ML-r2SCAN meta-GGA predicts that a Hf3 Hg5 Se1 Te11(001) slab [C2/m] has an ionization energy of 5.3 eV.
ML-r2SCAN meta-GGA gives a Fe1 N1 Na1(11-20) slab [P63mc] an ionization energy of 2.4 eV.
ML-r2SCAN meta-GGA predicts that the (010) surface of TlBi3Te6 [C2/m] has an ionization energy of 5.0 eV.
ML-r2SCAN meta-GGA predicts that a Cs1 S2 Sc1(10-10) slab [P63/mmc] has an ionization energy of 4.2 eV.